* Fm-3m Au(111)/P6₃mc BeO(0001)A: ML-r2SCAN+rVV10 (remark: this method failed a lab check) interfacial work of separation 0.86 J m⁻²
* ZnPdF6 (P-31c): ML-DFT (r2SCAN) (remark: without LO-TO splitting) highest optical phonon frequency at Γ 621 cm^-1
* Ca₂P₅Th₄ (P-3m1): ML-hybrid DFT (HSE06) predicted Eg 0.00 eV
* MgPd₂ (I4/mmm), (110) surface plane: ML-DFT (r2SCAN) γ_surf 1.36 J m⁻²
* Cr3Se (Pm-3n): ML-DFT (r2SCAN) predicted Eg 0.00 eV
* Ba3In3SiAsO12 (P-1): ML-r2SCAN+rVV10 bulk modulus B0 105 GPa
* Cu₂O₄Ti (I4₁/a): ML-hybrid DFT (HSE06) formation energy -1.70 eV per atom
* ordered GeTe₀.₇₅Se₀.₂₅ (P2/c), temperature: 300: ML-r2SCAN+rVV10 κL (avg., isotopically pure, 300 K, r2SCAN-BTE) 2.13 W/(m·K)
* NbO₄Tm (I4₁md): ML-r2SCAN+U (remark: without LO-TO splitting) highest optical phonon frequency at Γ 834 cm^-1
* Sr2Ho2Lu4O11 (P-6m2): ML-DFT (r2SCAN) (remark: 4f levels left out) predicted Eg 3.03 eV
* a-Zr₀.₆Hf₀.₄O₂/Si₃Ge interface: ML-r2SCAN with hybrid band edges (remark: a learned potential made the glass; this method failed a lab check) CBO (Zr₀.₆Hf₀.₄O₂ relative to Si₃Ge) 1.48 eV
* CCaY₃ (Cmcm), (111) surface plane: ML-DFT (r2SCAN) E_vac − EF 3.01 eV
* ordered In₁.₅Al₀.₅O₃ (R-3), substitutional Cu on the In site: ML-r2SCAN with HSE06 band edges (remark: further charges may be stable) E(0/-1) - E_VBM 2.30 eV
* P6/mmm LaCu₂(10-11) contact on Fm-3m SrS(100): ML-r2SCAN+rVV10 with HSE06 band edges (remark: this method failed a lab check) Schottky barrier Φn 0.42 eV
* hafnon (HfO₄Si), H at an interstitial site: an ML model of the study of a defect (r2SCAN, against HSE06's band edges) (remark: further charges may be stable) mid-gap defect formation energy in the most favourable chemical-potential limit 1.84 eV
* amorphous SiO2/HfO2 with an oxide layer of 50% Be and 50% Po: ML-DFT (r2SCAN) (remark: a learned potential made the glass; this method failed a lab check; the HfO2 is largely crystalline) threshold voltage shift -0.630 V
* GeO₃Zn (R-3), substitutional Al on the Zn site: ML-hybrid DFT (HSE06) (remark: further charges may be stable) E(+1/0) - E_VBM 4.50 eV
* Al₃Co₉Mn₄ (P4/mmm): ML-DFT (r2SCAN) predicted Eg 0.00 eV
* I4₁/amd MoB(001) contact on Pnma BaCeO₃(010): ML-r2SCAN+rVV10 with HSE06 band edges (remark: this method failed a lab check) Schottky barrier Φn 1.37 eV
* junction between ZnS₀.₀₆₂₅Se₀.₉₃₇₅ and Al₀.₁₂₅Ga₀.₈₇₅As, pseudomorphic on GaAs(001): ML-HSE06+SOC (remark: this method failed a lab check) conduction band lineup (Al₀.₁₂₅Ga₀.₈₇₅As measured from ZnS₀.₀₆₂₅Se₀.₉₃₇₅) -0.01 eV
* Ga₃MgSc₂ (Fmmm): ML-DFT (r2SCAN) predicted Eg 0.00 eV
* Pd₂Si (I-42m): ML-DFT (PBEsol) bulk modulus B0 185 GPa
* CuO₅₆P₁₆W₇ (P31m): ML-r2SCAN+U and HSE06 total (electronic + ionic) dielectric constant 7.8
* BMn₂Pd₆ (Fm-3m): ML-DFT (r2SCAN) bulk resistivity at room temperature 14.0 μΩ cm